Predictions of a model fitted to DFT:

| compound | space group | functional | remark | result |
|---|---|---|---|---|
| Ta9Ni7Ru7PtRh5 | Pnma, #62 | ML-DFT-r2SCAN | - | estimated band gap 0.00 eV |
| Zn/F-terminated diamond(100) | - | ML-r2SCAN with HSE06 band edges | this method failed a lab check | electron barrier 1.28 eV |